Zr in the Co matrix (T = 600 K) was studied in ML-DFT-r2SCAN, where its segregation free energy at grain boundaries (ΔF_seg) equals -0.99 eV.
Within ML-DFT-r2SCAN, Te in the Ni matrix (T = 400 K) is found to have a segregation free energy at grain boundaries (ΔF_seg) of -0.95 eV.
Y in the Cu matrix (T = 700 K) was studied in ML-DFT-r2SCAN, where its segregation free energy at grain boundaries (ΔF_seg) equals -1.42 eV.
Within ML-DFT-r2SCAN, Y in the Ni matrix (T = 800 K) is found to have a segregation free energy at grain boundaries (ΔF_seg) of -1.67 eV.
Br in the Al matrix (T = 400 K) was studied in ML-DFT-r2SCAN, where its segregation free energy at grain boundaries (ΔF_seg) equals -1.65 eV.
Within ML-DFT-r2SCAN, In in the Cu matrix (T = 500 K) is found to have a segregation free energy at grain boundaries (ΔF_seg) of -0.56 eV.
Within ML-DFT-r2SCAN, Y in the Pt matrix (T = 900 K) is found to have a segregation free energy at grain boundaries (ΔF_seg) of -0.66 eV.
I in the Co matrix (T = 600 K) was studied in ML-DFT-r2SCAN, where its segregation free energy at grain boundaries (ΔF_seg) equals -1.27 eV.
B in the Al matrix (T = 800 K) was studied in ML-DFT-r2SCAN, where its segregation free energy at grain boundaries (ΔF_seg) equals -0.77 eV.
Within ML-DFT-r2SCAN, In in the Ag matrix (T = 600 K) is found to have a segregation free energy at grain boundaries (ΔF_seg) of -0.12 eV.
Mg in Ni at 700 K was studied in ML-DFT-r2SCAN, where its segregation free energy at grain boundaries (ΔF_seg) equals -0.56 eV.
Within ML-DFT-r2SCAN, H in the Mo matrix (T = 550 K) is found to have a segregation free energy at grain boundaries (ΔF_seg) of -0.87 eV.
Within ML-DFT-r2SCAN, I in the Rh matrix (T = 650 K) is found to have a segregation free energy at grain boundaries (ΔF_seg) of -1.31 eV.
Within ML-DFT-r2SCAN, Cd in the Rh matrix (T = 500 K) is found to have a segregation free energy at grain boundaries (ΔF_seg) of -0.61 eV.
Within ML-DFT-r2SCAN, Tc solute in hcp Co at 450 K is found to have a segregation free energy at grain boundaries (ΔF_seg) of -0.22 eV.
Within ML-DFT-r2SCAN, Li in Cu at 900 K is found to have a segregation free energy at grain boundaries (ΔF_seg) of -0.23 eV.